Q: What does ML-DFT-r2SCAN give for La4Zr (I4/m)?
A: The mean interband ε2 from 800 to 2500 nm is 60.

Q: What does ML-DFT-r2SCAN give for CdCrO4 (Cmcm) (evaluated at temperature T = 300 K)?
A: The frequency below which heat is carried (90%) is 136 cm-1.

Q: What does ML-r²SCAN+rVV10 give for LaAlTe (Cmcm)?
A: The elastic constant (C11) is 95 GPa.

Q: What does ML-DFT-r2SCAN give for BaLaAl2 (Cmcm)?
A: The interband ε2 (0.5 eV) is 30.

Q: What does ML-DFT-r2SCAN give for MgPtTeO6 (P42nm)?
A: The volume is 11 Å³/atom.

Q: What does ML-DFT-r2SCAN give for NaBaP3O6Cl3H3 (C2/m)?
A: The reflectance below the gap is 0.053.

Q: What does ML-r²SCAN shifted to the HSE06 gap give for PbLa3VO8 (Cmcm)?
A: The birefringence at 589 nm is 0.03.

Task: estimate the ML-DFT-r2SCAN result for Al2In2Ga7 (C2/m).
Answer: resistivity times mean free path along best axis 10 ×10⁻¹⁶ Ω m²

Task: estimate the ML-DFT-r2SCAN result for CaI2F8 (C2/m).
Answer: volume 18 Å³/atom

Task: estimate the ML-r²SCAN+rVV10 result for Fr2K7GaAs4 (C2/c) (evaluated at temperature T = 300 K).
Answer: median free path (heat carriers) 14 nm

Task: estimate the ML-r²SCAN+U result for sillenite Bi12BO20 (evaluated at temperature T = 300 K).
Answer: lattice thermal diffusivity 0.4 mm²/s

Task: estimate the ML-r²SCAN + SOC result for Y3In3Pb6Se10S5 (Cmc2_1).
Answer: valence spin splitting 4.9 meV

Task: estimate the ML-DFT-r2SCAN result for Y2GeIr3 (P2_1/c).
Answer: elastic constant (C12) 121 GPa

Task: estimate the ML-DFT-r2SCAN result for BaFe2Sb2 (I4/mmm).
Answer: elastic constant (C33) 73 GPa

Task: estimate the ML-DFT-r2SCAN result for NiPd2Pt (P4mm).
Answer: states at the Fermi level 0.8 per eV per atom

Q: What does ML-DFT-r2SCAN give for La3AgSnSe7 (P6_3) (evaluated at temperature T = 300 K)?
A: The frequency below which heat is carried (90%) is 71 cm-1.